Machine-learning estimates, not calculations

estimated r2SCAN+rVV10 run on P6322 Ni3N(0001) on Pmn21 Ag3AsS4(010) (remark: this method failed a lab check: work of separation) finished: interface separation energy = 2.15 J/m2
estimated r2SCAN+rVV10 run on NbGa₃(101)/HfB₁₂(111) junction finished: interface separation energy = 4 J/m2
estimated r2SCAN+rVV10 run on Pm-3m SrHg(100) on P21/c Ba2Bi2O5(100) (remark: this method failed a lab check: work of separation) finished: interface separation energy = 1.33 J/m2
estimated r2SCAN+rVV10 run on Pmmn Cu3Al(100) on P63/mmc MoTe2(0001) (remark: this method failed a lab check: work of separation) finished: interface separation energy = 0.82 J/m2
estimated r2SCAN+rVV10 run on HfTe₂(0001)/cubic ZnS(111)B junction (remark: this method failed a lab check: work of separation) finished: interface separation energy = 0.39 J/m2
estimated r2SCAN+rVV10 run on BiInO₃(100)/BAs(110) junction finished: interface separation energy = 1.83 J/m2
estimated r2SCAN+rVV10 run on hexagonal NbN(101̄2)/Ir₃Si₄(100) junction finished: interface separation energy = 4.21 J/m2
estimated r2SCAN+rVV10 run on Rh₂P(111)/cubic ZnS(111)B junction (remark: this method failed a lab check: work of separation) finished: interface separation energy = 1.71 J/m2